# Predictions of a model fitted to DFT (not calculations)

Zr2TaAlC2 [P6_3/mmc]; ML-r²SCAN; G-modulus: 123 GPa